Task: estimate the ML-r2SCAN result for a Co1 Pt2 Re18 W3(11-26) slab [R32, rhombohedral].
Answer: work function 4.7 eV

Task: estimate the ML-r2SCAN result for an Al5 La2 Zn3(010) slab [Ibam, orthorhombic].
Answer: work function 3.9 eV

Q: What does ML-r2SCAN give for an Ag6 Ba1 Y5(001) slab [Pmmm, orthorhombic]?
A: The work function is 2.2 eV.

Q: What does ML-r2SCAN give for an Al2 C1 Mo3(110) slab [P4132, cubic]?
A: The work function is 4.4 eV.

Q: What does ML-r2SCAN give for a Pd1 Ru1(10-10) slab [P63/mmc, hexagonal]?
A: The work function is 4.9 eV.

Task: estimate the ML-r2SCAN result for an Au1 La4 Pt3(001) slab [P4/mmm, tetragonal].
Answer: work function 3.7 eV

Q: What does ML-r2SCAN give for a Fe4 Ge2 Ni12 Yb1 Zn3(11-22) slab [P6/mmm, hexagonal]?
A: The work function is 4.4 eV.

Q: What does ML-r2SCAN give for a Cu4 Th1 Zn2(112) slab [I4/mmm, tetragonal]?
A: The work function is 3.8 eV.